Machine-learning estimates, not calculations

* film of AlInAs₂(001) [zincblende (100)] on InGaP₂(100) [zincblende (110)]: ML-estimated r²SCAN+rVV10 W_sep 0.91 J m-2